compound, space group, case, method, remark, transition level above valence band (0/-1) [eV]
Be2Ge2As3P, No. 5, V(As) center, ML-r2SCAN with HSE06 band edges, further charges may be stable, 0.74
hafnium oxysulfide (HfOS), No. 198, Nb(Hf) center, ML-r2SCAN with HSE06 band edges, further charges may be stable, 2.60